Task: estimate the ML-r2SCAN+rVV10 result for trigonal K₄LaNdY₂S₈ (space group P312).
Answer: electron band mass 0.71 mₑ

Q: What does ML-r2SCAN+rVV10 give for trigonal AsTeBr (space group P3m1)?
A: The hole mass is 0.73 mₑ.

Task: estimate the ML-HSE06 + SOC result for the Al₀.₁₂₅Ga₀.₈₇₅As₀.₅P₀.₅/Ga₀.₅Al₀.₅As heterojunction grown on AlAs(001) (remark: this method failed a lab check).
Answer: VBO (Al₀.₁₂₅Ga₀.₈₇₅As₀.₅P₀.₅ relative to Al₀.₅Ga₀.₅As) 0.09 eV

Q: What does ML-r2SCAN give for orthorhombic NaMg₄(BO₃)₃ (space group Ama2) (remark: without LO-TO splitting)?
A: The highest phonon wavenumber at q = 0 (without LO–TO splitting) is 1376 cm^-1.

Q: What does ML-r2SCAN give for non-crystalline Ge₃₁Te₂₄Si₂₃S₂₂ (remark: a learned potential made the glass)?
A: The static dielectric constant is 14.4.

Q: What does ML-r2SCAN give for non-crystalline S₃₈Se₃₂Ga₃₀ (remark: a learned potential made the glass)?
A: The static dielectric constant is 10.2.

Q: What does ML-r2SCAN+rVV10 give for tetragonal Rb₂TeBr₂F₄ (space group I4/m)?
A: The hole mass is 2.33 mₑ.

Q: What does ML-r2SCAN+U+rVV10 give for the monoclinic Ni₃(WO₄)₂·8H₂O(010) surface (space group C2/m)?
A: The valence band maximum below the vacuum level is 6.00 eV.

Q: What does ML-HSE06 give for a tantalum-for-zirconium substitution in triclinic ordered Hf₀.₈₇₅Zr₀.₁₂₅O₂ (space group P1) (remark: further charges may be stable)?
A: The donor level (+/0) above Ev is 4.38 eV.

Task: estimate the ML-r2SCAN result for Ba5Ni2Cu3Pb5 (space group Imm2).
Answer: shear modulus μ 17.3 GPa

Task: estimate the ML-HSE06 with spin-orbit coupling where it matters, over all directions result for rhombohedral ordered Ga₀.₂Al₀.₈As (space group R3m).
Answer: electron band mass 0.276 mₑ

Q: What does ML-r2SCAN+rVV10 give for Fm-3m ErAs(100) on I41/amd Sn(110) (remark: this method failed a lab check)?
A: The W_sep is 0.92 J m-2.

Q: What does ML-r2SCAN give for monoclinic Ba₂GeSi₂ (space group C2/m)?
A: The shear modulus μ is 25.8 GPa.

Q: What does ML-r2SCAN give for monoclinic Al₂Mo₄O₉ (space group C2)?
A: The average linear thermal expansion coefficient at 300 K is 4.3 ppm/°C.

Task: estimate the ML-r2SCAN result for the tetragonal Ca₄Y₆Hf₂Mg₂Ir₃(110) surface (space group P4mm).
Answer: surface energy σ 0.89 J m-2

Q: What does ML-r2SCAN give for a neutral scandium-site vacancy in cubic Sc₃SnB (space group Pm3̄m) (Sc-rich regime)?
A: The E_f is 3.54 eV.

Task: estimate the ML-HSE06 result for an indium-for-cadmium substitution in monoclinic CdZn₂S₃ (space group Cc) (remark: further charges may be stable).
Answer: donor level (+/0) above Ev 2.79 eV

Q: What does ML-r2SCAN+rVV10 give for non-crystalline Ga₂O₃-MgO (molar ratio 37.9:62.1) (remark: a learned potential made the glass)?
A: The modulus of elasticity is 117 GPa.

Task: estimate the ML-HSE06 + SOC result for the Ga₀.₉₃₇₅Al₀.₀₆₂₅As/Hg₀.₃₁₂₅Zn₀.₆₈₇₅S₀.₉₃₇₅Se₀.₀₆₂₅ heterojunction grown on GaP(001) (remark: this method failed a lab check).
Answer: VBO (Al₀.₀₆₂₅Ga₀.₉₃₇₅As relative to Hg₀.₃₁₂₅Zn₀.₆₈₇₅S₀.₉₃₇₅Se₀.₀₆₂₅) 1.18 eV

Q: What does ML-HSEsol give for Ba2AlNbO6 (space group P312)?
A: The estimated bandgap is 4.46 eV.

Task: estimate the ML-r2SCAN result for orthorhombic RuOF₂ (space group Immm).
Answer: electron band mass 0.48 mₑ

Q: What does ML-r2SCAN+rVV10 give for P63/mmc Ti(0001) on Ibam Ba2ZnAs2(110) (remark: this method failed a lab check)?
A: The W_sep is 1.44 J m-2.

Task: estimate the ML-r2SCAN+rVV10 result for monoclinic Rb₆La₄InBiTe₆Se₆ (space group C2/m).
Answer: electron band mass 0.64 mₑ

Q: What does ML-r2SCAN+rVV10 give for monoclinic PbGdO₂I (space group P2₁/m)?
A: The hole mass is 1.23 mₑ.

Q: What does ML-r2SCAN give for the monoclinic CsRhSi₂(102) surface (space group P2₁)?
A: The surface energy σ is 0.46 J m-2.

Q: What does an ML model of a dielectric-dependent hybrid + SOC give for BaHf0.75Ti0.25O3/PbTiO3 on AgTa0.25Nb0.75O3(001) (remark: this method failed a lab check)?
A: The CBO (PbTiO₃ relative to BaHf₀.₇₅Ti₀.₂₅O₃) is -0.79 eV.

Q: What does ML-r2SCAN+rVV10 give for triclinic C₁₅H₁₁CoNO₃ (space group P1̄)?
A: The electron band mass is 6.6 mₑ.

Q: What does ML-RPBE give for the cubic Ta₂MnOs(110) surface (space group Fm3̄m)?
A: The oxygen adsorption energy calculated with the RPBE functional is -2.04 eV.

Q: What does ML-r2SCAN with HSE06 band edges give for a tantalum-for-hafnium substitution in monoclinic HfF₄ (space group P2₁/c) (under the most favorable growth conditions for the defect) (remark: further charges may be stable)?
A: The formation energy with the Fermi level at midgap is -0.93 eV.

Q: What does ML-r2SCAN give for La3Ir (space group Pnma)?
A: The E_f is -0.53 eV/atom.

Task: estimate the ML-PBEsol result for the hexagonal Li₃Ta₂Nb₂Zn₃CuNi(213̄0) surface (space group P6₃/mmc).
Answer: surface energy σ 1.93 J m-2

Q: What does ML-HSE06 give for triclinic C₂₈H₂₀N₂O₄ (space group P1̄)?
A: The estimated bandgap is 2.85 eV.